Estimates, from a fitted model

For each compound: ML-estimated lattice thermal conductivity [W/(m K)]; ML-estimated formation enthalpy [eV per atom]; ML-estimated isotropic shear modulus [GPa]; ML-estimated bulk modulus B [GPa]; ML-estimated atomic volume [Å³]
Ni4Sn1.6O10.4: 27, -1.12, 67, 152, 10.15
half-Heusler HfBiRh: 7.1, -0.79, 56, 140, 21.1
Rb0.0003Cu0.0097Bi2Te2S: 0.9, -0.22, 18.7, 38.7, 31.4
ytterbium iron bismuth antimonide (Yb0.94Fe4Bi11.4665Sb0.6035): 0.78, -0.03, 25.0, 64, 25.4
Gd-Fe-Sn compound GdFe4Sn12: 1.6, -0.15, 43.9, 83, 20.8
Na2SnSe4Pd: 0.71, -0.73, 11.8, 29.4, 25.1
TeOsSe: 11, -0.31, 97, 157, 19.54
TiGe0.6Si0.4Ru2: 10, -0.80, 139, 248, 13.54